Estimates for ideal, clean interfaces

We ran ML-predicted r2SCAN+rVV10 on CsCl-type ErMg(110) on monoclinic NdS₂(100) (remark: this method failed a lab check: work of separation) and found that its work of separation W_sep is 1.77 J m⁻².
When P42/mnm CoGa3(001) on P4/nmm LaSF(001) is calculated with ML-predicted r2SCAN+rVV10 (remark: this method failed a lab check: work of separation), the work of separation W_sep is 1.15 J m⁻².
We ran ML-predicted r2SCAN+rVV10 on Pm-3m TaIr3(100) on C2/m AlNbO4(001) (remark: this method failed a lab check: work of separation) and found that its work of separation W_sep is 2.1 J m⁻².
We ran ML-predicted r2SCAN+rVV10 on bct In(110) on cubic TiW(100) [bcc (100)] and found that its work of separation W_sep is 2.99 J m⁻².
When NaCl-type NdS(100) on cubic MgAg(100) is calculated with ML-predicted r2SCAN+rVV10, the work of separation W_sep is 1.08 J m⁻².
When a Ru(0001) coating on LiCl(001) is calculated with ML-predicted r2SCAN+rVV10 (remark: this method failed a lab check: a work of adhesion's change between two substrates), the work of separation W_sep is 0.53 J m⁻².
We ran ML-predicted r2SCAN+rVV10 on rhombohedral Sb(0001) on tetragonal MoSi₂(110) and found that its work of separation W_sep is 1.64 J m⁻².
When hexagonal TaB₂(101̄2) on α-Tl(101̄0) is calculated with ML-predicted r2SCAN+rVV10, the work of separation W_sep is 1.96 J m⁻².